{"compound": "SnCo2Ag4", "space_group": "C2/m", "method": "ML-r2SCAN+rVV10", "maximum local magnetic moment [μ_B]": 1.9}
{"compound": "Sr2MgBiAs", "space_group": "P212121", "method": "ML-r2SCAN+rVV10 shifted to the HSE06 gap", "c-axis refractive index at 589 nm": 3.8}
{"compound": "Y8Zr2Nb3Pd3", "space_group": "P-3m1", "method": "ML-DFT-r2SCAN", "interband ε2 averaged over 800–2500 nm": 47}
{"compound": "MgBr2", "space_group": "P-3m1", "method": "ML-r2SCAN+rVV10 shifted to the HSE06 gap", "α_direct at λ = 589 nm [per μm]": 0}
{"compound": "InNiSb3MoO10", "space_group": "Cm", "method": "ML-r2SCAN+U", "gap to the next-higher conduction band in the same spin channel [eV]": 0.2}
{"compound": "TaNb14Ru", "space_group": "P4/mmm", "method": "ML-DFT-r2SCAN", "interband imaginary permittivity ε″ at 5 eV": 20}
{"compound": "MgCuAs", "space_group": "P63/mmc", "method": "ML-DFT-r2SCAN", "stiffness coefficient c33 [GPa]": 121}
{"compound": "Ir4Pd9Pt11Rh", "space_group": "R3m", "method": "ML-DFT-r2SCAN", "cohesive energy Ec including the spin-orbit interaction [eV/atom]": 5.0}
{"compound": "CaTi2B2Te2", "space_group": "P63/mmc", "method": "ML-optB86b-vdW", "density ρ [g/cm³]": 5.4}
{"compound": "Ca10LaCdHgSe", "space_group": "P-3m1", "method": "ML-DFT-r2SCAN", "stiffness coefficient c11 [GPa]": 42}
{"compound": "Ga3VO7", "space_group": "Cmcm", "method": "ML-DFT-r2SCAN", "predicted volumetric deformation potential of the energy gap [eV]": -0.5}
{"compound": "Ga2TeSe4", "space_group": "I4/m", "system": "at 300 K", "method": "ML-DFT-r2SCAN", "lattice thermal conductivity at a grain size of 100 nm [W m-1 K-1]": 2.8}